AcLuO2Cl2 (space group P4/nmm); ML-HSE06; estimated band gap Eg: 5.90 eV